Machine-learning estimates, not calculations

compound; system; functional; remark; result
AlN (aluminium nitride); O_N–Mn_Al center; ML-predicted HSE06 hybrid DFT; shallow levels aren't counted; transition level above valence band (+1/0) 1.54 eV
Ge (germanium); Pd_i diffusion, q=+2; surrogate HSE06 hybrid DFT; -; migration barrier 0.5 eV
θ-aluminium oxide; P_Al–Mg_Al center; ML-predicted HSE06 hybrid DFT; shallow levels aren't counted; transition level above valence band (-1/-3) 6.25 eV
GaN (gallium mononitride); complex of an interstitial vanadium atom and P on the Ga site; ML-HSE06 hybrid DFT; -; binding energy (positive if they attract) (P_Ga(+2) + vanadium_i(+3) → P_Ga–vanadium_i(+5)) -2.17 eV